Formula & Theory & Remark & Electron barrier [eV] \\
\hline
Sr$_2$Ru$_3$O$_{10}$ (110) contact to lithium hydride (100), lattice match 2 & ML-r2SCAN+rVV10 with HSE06 band edges & this method failed a lab check & 3.0 \\